Learned estimates of DFT results for possibly hypothetical materials

When amorphous Ti67Ca20Ni13 oxynitride with 8% N is calculated with ML-r²SCAN+rVV10 (remark: a learned potential made the glass), the density is 3.9 g cm⁻³. We ran ML-r2SCAN meta-GGA on the (010) surface plane of triclinic Sc7As4Se12 [#2] and found that its WF is 5.1 eV. When amorphous La95Si5 oxynitride with 5% N is calculated with ML-r²SCAN+rVV10 (remark: a learned potential made the glass), the energy of formation ΔEf is -3.5 eV/atom. We ran ML-r2SCAN meta-GGA on the (103) surface of NiAg2Pt2 [P4/mmm] and found that its E_surf is 1.4 J/m².